Estimated by a model fitted to DFT

Calculations on a complex of one O atom in an interstitial position and interstitial C at nearest-neighbour separation in bixbyite Y2O3 with ML-HSE06 (remark: shallow levels aren't counted) yield a depth of the +2/0 level below the CBM of 2.65 eV. Calculations on the nearest-neighbour pair of a single As atom replacing Ga and substitutional Be on the Ga site in zinc-blende GaAs with ML-HSE06 yield a binding energy (positive if they attract) (between neutral defects) of 1.16 eV. Calculations on the first-neighbour pair formed by Co at an interstitial site and Si on the C sublattice in diamond with ML-HSE06 (remark: shallow levels aren't counted) yield a ε(+1/0) above the valence band maximum of 3.83 eV. Calculations on the +3 state of Cl substituting C and migrating via a C vacancy in SiC (space group F-43m) (3C) with ML-estimated r2SCAN yield an energy barrier for diffusion (excluding formation) of 5.04 eV. Calculations on the Te_N-V_N pair in wurtzite AlN with ML-estimated HSE06 yield an energy gain upon Te_N(0) + v_N(-2) → Te_N–v_N(-2) of 2.52 eV. Calculations on Sr substituting for Al directly beside one Sr atom in place of a host Al atom in α-Al2O3 with ML-predicted HSE06 yield a binding energy of the pair in charge state 0 of 1.01 eV. With ML-predicted HSE06, we obtain for the N_i-O_i complex in α-quartz SiO2 (remark: shallow levels aren't counted) a thermodynamic charge transition level (-1/-3) from the valence band of 6.21 eV. With ML-predicted HSE06, we obtain for the 0 state of mobile interstitial Mo in BAs (space group F-43m) (zinc-blende) a hopping barrier for long-range diffusion of 2.64 eV. With ML-HSE06, we obtain for a vacancy on the N site paired with a Ga_i interstitial in wurtzite GaN (remark: shallow levels aren't counted) a +1/0 thermodynamic level (from VBM) of 2.59 eV. Calculations on a complex of Cl in place of one O atom and Fe substituting for Si in Si2N2O (space group Cmc21) with surrogate HSE06 yield a binding energy (positive if they attract) (Cl_O(-1) + Fe_Si(-2) → Cl_O–Fe_Si(-3)) of -0.22 eV. Calculations on F on N's site next to interstitial Cr in h-BN (space group P63/mmc) with ML-predicted HSE06 yield a charge-conserving binding energy for F_N(+1) + Cr_i(+1) → F_N–Cr_i(+2) of 0.13 eV. With ML-predicted HSE06, we obtain for one Na atom in place of a host Zr atom as a nearest neighbour of the Hf vacancy in Hf0.5Zr0.5O2 in hafnia's polar orthorhombic form, with Hf and Zr in alternate (001) planes (remark: shallow levels aren't counted) a (0/-1) level measured from the valence band maximum of 0.98 eV. With surrogate HSE06, we obtain for the V_O-Ni_i complex in monoclinic HfO2 (space group P21/c) (remark: shallow levels aren't counted) a position of the -1/-2 level above the VBM of 5.21 eV. With surrogate HSE06, we obtain for O substituting for As next to a vacancy left by a missing As atom in CuAu-I ordered InGaAs2 (space group P-4m2) (an ordered alloy) a complex binding energy, O_As(+1) + v_As(+1) + 2 e⁻ → O_As–v_As(0) of 0.35 eV. With ML-predicted HSE06, we obtain for the first-neighbour pair formed by a single S atom replacing Si and interstitial Mn in c-Si a binding energy (positive if they attract) (between neutral defects) of 1.5 eV. Calculations on the Al_Ga-F_i pair in β-Ga2O3 with ML-estimated HSE06 yield a pair binding energy for a Fermi level at the conduction band's bottom of 0.14 eV.